Estimated by a model fitted to DFT

a film of Pm3̄m YZn(111) on Fm3̄m Ag(111) was studied in ML-estimated r²SCAN+rVV10, where its work of separation equals 2.28 J/m².
a film of P6/mmm MgB₂(101̄1) on Fm3̄m SrCl₂(111) was studied in ML-estimated r²SCAN+rVV10 (remark: this method failed a lab check: work of separation), where its work of separation equals 0.48 J/m².
Within ML-estimated r²SCAN+rVV10, a Ce(001)/X2 oxyorthosilicate-structured Y₂SiO₅(001) stack (remark: this method failed a lab check: a work of adhesion's change between two substrates) is found to have a work of separation of 1.47 J/m².
Within ML-estimated r²SCAN+rVV10, Fm-3m Au(111) on Pm-3m CuAu3(100) is found to have a work of separation of 2.63 J/m².
a film of F4̄3m InP(110) on I4mm Pb₂ZrTiO₆(100) [perovskite (110)] was studied in ML-estimated r²SCAN+rVV10, where its work of separation equals 0.98 J/m².
a film of Pm3̄m BaMoO₃(111) on Pm3̄m NbRh₃(111) was studied in ML-estimated r²SCAN+rVV10, where its work of separation equals 4.35 J/m².
Within ML-estimated r²SCAN+rVV10, a film of P3̄m1 Ni₂In₃(0001) on P4̄2₁c Pd₄Se(110) is found to have a work of separation of 3.51 J/m².
a Fe(110)/Al-terminated 211 MAX-structured Ti₂AlN(0001) stack was studied in ML-estimated r²SCAN+rVV10 (remark: this method has passed no lab check, and failed one on pairs that react), where its work of separation equals 3.92 J/m².
P6/mmm MgB2(10-10) on Pm-3m SrTl(100) was studied in ML-estimated r²SCAN+rVV10, where its work of separation equals 1.97 J/m².
Within ML-estimated r²SCAN+rVV10, Fm-3m Pd(110) on Pnma LaScO3(100) (remark: this method failed a lab check: work of separation) is found to have a work of separation of 1.6 J/m².
Within ML-estimated r²SCAN+rVV10, a film of P4₂/mnm CrO₂(110) on P4/mmm PdHg(110) is found to have a work of separation of 1.27 J/m².
Within ML-estimated r²SCAN+rVV10, a film of Pm3̄m PrCd(111) on Fd3̄m Si(100) (remark: this method failed a lab check: work of separation) is found to have a work of separation of 2.73 J/m².
Within ML-estimated r²SCAN+rVV10, a film of P4₂/mnm CrO₂(110) on R3̄m RbSmS₂(101̄4) (remark: this method failed a lab check: work of separation) is found to have a work of separation of 0.97 J/m².
Within ML-estimated r²SCAN+rVV10, a film of Pm3̄m FeRh(110) on P2₁/m ZrSe₃(001) (remark: this method failed a lab check: work of separation) is found to have a work of separation of 1.89 J/m².
Within ML-estimated r²SCAN+rVV10, a film of Pm3̄m YB₆(111) on Pm3̄m ScPd₃(111) is found to have a work of separation of 3.77 J/m².
Within ML-estimated r²SCAN+rVV10, a Ce(001)/aluminium diboride-structured YB₂(101̄1) stack (remark: this method has passed no lab check, and failed one on pairs that react) is found to have a work of separation of 2.53 J/m².
Within ML-estimated r²SCAN+rVV10, P-3m1 Ge2As2Te5(0001) on P-421m BaSe3(100) is found to have a work of separation of 0.37 J/m².
Within ML-estimated r²SCAN+rVV10, Fm-3m Cs2GeF6(111) on Imma Zn2SnO4(101) [spinel (111)] is found to have a work of separation of 0.69 J/m².
a film of P3̄m1 Hf₂N₂S(011̄1) on C2/m HgCdO₂(100) was studied in ML-estimated r²SCAN+rVV10, where its work of separation equals 1.15 J/m².
Within ML-estimated r²SCAN+rVV10, a film of P6̄2m TaN(101̄0) on P6₃/mcm Sc₅Ge₃(101̄0) is found to have a work of separation of 3.67 J/m².
Within ML-estimated r²SCAN+rVV10, Fm-3m KI(110) on R-3m Ba2NF(01-12) is found to have a work of separation of 0.27 J/m².
Sr(001) on VN(001) (rock salt structure) was studied in ML-estimated r²SCAN+rVV10 (remark: this method has passed no lab check, and failed one on pairs that react), where its work of separation equals 1.22 J/m².
Within ML-estimated r²SCAN+rVV10, P21/c MoO2(100) on P63/mmc La(0001) is found to have a work of separation of 2.63 J/m².
Within ML-estimated r²SCAN+rVV10, a film of Pm3̄n V₃Sn(100) on P3̄m1 La₂O₂Se(0001) (remark: this method failed a lab check: work of separation) is found to have a work of separation of 1.6 J/m².
Within ML-estimated r²SCAN+rVV10, P42/mnm TaO2(101) on P63/mmc MgMoN2(0001) (remark: this method failed a lab check: work of separation) is found to have a work of separation of 1.85 J/m².
a film of P6₃/mmc Ti₂InN(0001) on Cmcm VB(010) was studied in ML-estimated r²SCAN+rVV10, where its work of separation equals 5.7 J/m².
Within ML-estimated r²SCAN+rVV10, Cmcm Nb2B3(010) on Cmce Ga(001) is found to have a work of separation of 3.43 J/m².
Within ML-estimated r²SCAN+rVV10, a film of Pm3̄m Pd₃Sn(100) on Fm3̄m Li₂S(111) (remark: this method failed a lab check: work of separation) is found to have a work of separation of 1.1 J/m².
Within ML-estimated r²SCAN+rVV10, I41/amd Mo2N(001) on I4/mcm Hf2Si(001) is found to have a work of separation of 4.45 J/m².
Within ML-estimated r²SCAN+rVV10, a film of Fd3̄m ZrW₂(100) on P6₃/mmc La(0001) is found to have a work of separation of 3.18 J/m².
a film of C2/m TiO(201) on P6̄m2 MoP(101̄1) was studied in ML-estimated r²SCAN+rVV10, where its work of separation equals 2.84 J/m².
a film of C2/m CuAl(001) on P3̄m1 SrZn₂P₂(0001) was studied in ML-estimated r²SCAN+rVV10 (remark: this method failed a lab check: work of separation), where its work of separation equals 1.63 J/m².